ML-RPBE gives the (101) surface of YPd2Cu2Ag in Imm2 an adsorption energy of H by RPBE of -0.40 eV.